Estimates from a network trained on simulations for materials that may not exist:

Crystal; Space group; System; Method; Remark; Result
film of Ce (001) on ZrO₂ (101) (tetragonal zirconia structure); -; -; ML-r2SCAN+rVV10; this method failed a lab check; work of separation (WoS) 1.8 J m-2
CdV2O6; Pbcn; V and Cd on each other's sites, charge: 0; ML-r2SCAN+U; -; swap energy ΔE_swap for two nearby atoms 2.2 eV
zinc tin sulfide (ZnSn₂S₅); Cmcm; V(Sn) defect; ML-r2SCAN with HSE06 band edges; further charges may be stable; E(-/0) - E_VBM 1.3 eV
InP–Cd₀.₃₁₂₅Mg₀.₆₈₇₅S₀.₄₃₇₅Se₀.₅₆₂₅ heterointerface grown on GaAs₀.₂₅Sb₀.₇₅(001); -; -; ML-HSE06 + spin-orbit coupling; this method failed a lab check; CBO (Cd₀.₃₁₂₅Mg₀.₆₈₇₅S₀.₄₃₇₅Se₀.₅₆₂₅ relative to InP) 0.5 eV
O₅Sr₂Te; Cmcm; -; ML-hybrid DFT (HSE06); -; optical permittivity ε_opt 3.1
C₁₇H₁₉NO₂S; Cc; -; ML-HSE06 with spin-orbit coupling where it matters, over all directions; -; electron effective mass 6 mₑ
As₆Ga₄O₂₁; P-62c; neutral V(O) defect, at the O-rich extreme; ML-DFT (r2SCAN); -; defect formation energy 1.8 eV
Sr3Bi2CuO9; P-3m1; -; ML-r2SCAN+U; without LO-TO splitting; highest phonon wavenumber at q = 0 (without LO–TO splitting) 640 cm^-1
Sr₈AgSn₃Rh₅ intermetallic; I-4; -; ML-DFT (r2SCAN); -; shear elastic modulus 20 GPa
silver indium aluminum telluride (Ag₂InAlTe₄); Pmn2₁; -; ML-HSE06 with spin-orbit coupling; -; estimated band-gap energy 1.1 eV
Mo3Mg; Pm-3n; -; ML-DFT (r2SCAN); without LO-TO splitting; highest phonon wavenumber at q = 0 (without LO–TO splitting) 336 cm^-1
Cmmm Ta5B6(010) on Pnma YScO3(001); -; -; ML-r2SCAN+rVV10; this method failed a lab check; work of interfacial separation 2.5 J m-2
manganese tin boride (Mn₅Sn₂B₂); Cmce; (100) surface plane; ML-DFT (r2SCAN); -; WF 4.6 eV
melt-quenched amorphous Al₂O₃-La₂O₃-CaO (16.5 mol% CaO and 10.1 mol% La₂O₃, balance Al₂O₃); -; -; ML-DFT (r2SCAN); a learned potential made the glass; low-frequency dielectric constant 11
Mo in Co at 450 K; -; -; ML-DFT (r2SCAN); -; ΔG_seg at grain boundaries -0.3 eV
silver tantalum oxide (Ag₃TaO₄); P-1; -; ML-hybrid DFT (HSE06); -; estimated band-gap energy 2.1 eV
CdO₆P₂; C2/m; V(P) defect; ML-hybrid DFT (HSE06); further charges may be stable; E(0/+) - E_VBM 1.7 eV
amorphous Ge5As59Te36; -; -; ML-r2SCAN+rVV10; a learned potential made the glass; modulus of elasticity in tension 22 GPa
melt-quenched amorphous Si₄₀Se₃₁Sb₂₉; -; -; ML-r2SCAN+rVV10; a learned potential made the glass; energy of formation ΔEf 0.0 eV atom⁻¹
calcium aluminum germanide (Ca₃Al₂Ge₂); C2/m; (131) surface plane; ML-DFT (r2SCAN); -; surface energy σ 0.8 J m-2
Ta₂MoOs intermetallic; Fm-3m; -; ML-r2SCAN, from the Fermi surface; -; average unscreened plasma frequency 4.0 eV
melt-quenched amorphous Se₄₆Sb₃₅Si₁₁As₈; -; -; an ML model of a learned potential; -; mass density 4.7 g/cm3
Dy₆Hf₈Nb₂Sn₅ intermetallic; P2₁/m; -; ML-DFT (r2SCAN); -; intrinsic resistivity at 300 K 142 μΩ cm
melt-quenched amorphous ZnO-GeO₂-Al₂O₃ (27.4 mol% GeO₂ and 1.5 mol% Al₂O₃, balance ZnO); -; -; ML-r2SCAN+rVV10; a learned potential made the glass; energy of formation ΔEf -1.7 eV atom⁻¹
RhCo₂Sn₃ intermetallic; P4/mmm; -; ML-DFT (r2SCAN); without LO-TO splitting; highest phonon wavenumber at q = 0 (without LO–TO splitting) 227 cm^-1
GaRuPO6; P42nm; -; ML-DFT (r2SCAN); without LO-TO splitting; highest phonon wavenumber at q = 0 (without LO–TO splitting) 886 cm^-1
Ir₃Nb on top of a-Al₂O₃; -; -; ML-DFT (r2SCAN); "a learned potential made the glass; this method failed a lab check"; effective gate work function φm,eff 4.6 eV
HfO₁₀Tl₂Y₂Zr₂; P1; -; ML-DFT (r2SCAN); -; estimated band-gap energy 3.0 eV
In₀.₁₈₇₅Al₀.₆₈₇₅Ga₀.₁₂₅N–InSb heterointerface grown on In₀.₁₈₇₅Ga₀.₈₁₂₅N(0001); -; -; ML-HSE06 + spin-orbit coupling; this method failed a lab check; VBO (In₀.₁₈₇₅Al₀.₆₈₇₅Ga₀.₁₂₅N relative to InSb) -2.2 eV
LaPdZn₅ intermetallic; P4/mmm; neutral V(La) defect, at the La-rich extreme; ML-DFT (r2SCAN); -; defect formation energy 2.7 eV
In0.5Ga0.5As/In0.6875Al0.1875Ga0.125As on Zn0.03Cd0.97S(001); -; -; ML-HSE06 + spin-orbit coupling; this method failed a lab check; VBO (In₀.₅Ga₀.₅As relative to In₀.₆₈₇₅Al₀.₁₈₇₅Ga₀.₁₂₅As) 0.0 eV
Cl₂HNa; Cm; -; ML-r2SCAN+rVV10; -; hole effective mass 2.9 mₑ